# Values estimated by a neural network for possibly hypothetical materials

As1 Fe1 Na1 [P4/nmm], at 300 K
functional: ML-r2SCAN+rVV10
κL (isotopically pure): 6 W/(m K)

Ca2 Nb1 O6 Y1 [P2₁/c]
functional: ML-DFT (r2SCAN)
average LTC at 300 K excluding isotope scattering, from r2SCAN Boltzmann transport calculations: 3.0 W/(m K)

O6 Ti1 W2 [P3m1], at 300 K
functional: ML-DFT (r2SCAN)
κL (isotopically pure): 16 W/(m K)

Ba5YIn2FeO11 [C2/c], at 300 K
functional: ML-DFT (r2SCAN)
κL (isotopically pure): 2.3 W/(m K)

Bi2 Cl3 N1 [C2/m], at 300 K
functional: ML-DFT (r2SCAN)
κL (isotopically pure): 1.3 W/(m K)

La4 Lu2 O23 Sb4 Te2 [P1̄], at 300 K
functional: ML-DFT (r2SCAN)
κL (isotopically pure): 2.9 W/(m K)

Ca2MgSe3 [Cc]
functional: ML-r2SCAN+rVV10
average LTC at 300 K excluding isotope scattering, from r2SCAN Boltzmann transport calculations: 2.5 W/(m K)

Ca2MgSi2O7 [P-421m], at 300 K
functional: ML-DFT (r2SCAN)
κL (isotopically pure): 1.8 W/(m K)